According to ML-DFT (r2SCAN), SrIr2AuGe (space group Imm2) has an imaginary part of the dielectric constant due to interband transitions at 1.25 eV of 26.5.
According to ML-DFT (r2SCAN), NaTa4O8 (space group Cm) has an imaginary part of the dielectric constant due to interband transitions at 1.25 eV of 3.61.
According to ML-DFT (r2SCAN), Li2Mg4Sb3 (space group P-3m1) has an imaginary part of the dielectric constant due to interband transitions at 1.25 eV of 2.05.
At the ML-DFT (r2SCAN) level, AlZn3GaSn2Pt12 (space group Pmmn) shows an imaginary part of the dielectric constant due to interband transitions at 1.25 eV of 37.4.